Properties predicted by machine learning for real and hypothetical materials (not calculations):

ML-r2SCAN run on amorphous Ni76Y20Co4 (remark: a learned potential made the glass) finished: formation energy = -0.15 eV/atom
ML-r2SCAN+rVV10 run on amorphous ZnO–La2O3 (67.5 mol% ZnO, 32.5 mol% La2O3) (remark: a learned potential made the glass) finished: density = 6.02 g/cm³
ML-r2SCAN run on Sc2Nb12Ag9W3N6 (P31m, trigonal), v_Ag[0] defect, Ag-rich finished: formation energy = 0.72 eV
ML-r2SCAN with HSE06 band edges run on HfGe2/Si(100) contact, with Be segregated at the interface (remark: this method failed a lab check) finished: electron barrier = 0.36 eV
ML-r2SCAN+rVV10 run on amorphous MgO–ZrO2–Bi2O3 (48.4 mol% MgO, 46.3 mol% ZrO2, 5.3 mol% Bi2O3) (remark: a learned potential made the glass) finished: density = 5.10 g/cm³
ML-r2SCAN run on RbKSi6As6 (Pm, monoclinic) finished: shear modulus = 16.6 GPa
ML-r2SCAN+rVV10 run on Sn2MoS4 (P21, monoclinic) finished: predicted band gap = 0.32 eV
ML-r2SCAN run on ZrMg2 (P31, trigonal) finished: plasma frequency = 2.10 eV
ML-r2SCAN+rVV10 run on La4NiBi2 (I4/mmm) finished: bulk modulus = 51.8 GPa
ML-r2SCAN+rVV10 run on Sr3Sc2LiAs6 (C2/m, monoclinic) finished: plasma frequency = 2.93 eV
ML-r2SCAN run on Ba4AlZn4Si20Pt3 (Pm-3n, cubic) finished: plasma frequency = 2.57 eV
ML-r2SCAN run on Y2Pd3RhGe4 (P-4m2, tetragonal) finished: formation energy = -0.83 eV/atom
ML-r2SCAN run on Pt (Fm-3m), dilute Au solute finished: heat of solution from its element = 0.22 eV
ML-r2SCAN, quasi-harmonic to first order run on RbGeSbO5 (Pna21) finished: mean linear thermal expansion at 300 K by r2SCAN = 7.2 10⁻⁶/K
ML-r2SCAN with HSE06 band edges run on Ca3ZrTi2O9 (Pmm2, orthorhombic), Fe_Zr defect (remark: further charges may be stable) finished: transition level above valence band (0/-1) = 1.56 eV
ML-HSE06 run on Sb4Se5S (P21/c), interstitial S (remark: further charges may be stable) finished: transition level above valence band (+1/0) = 0.34 eV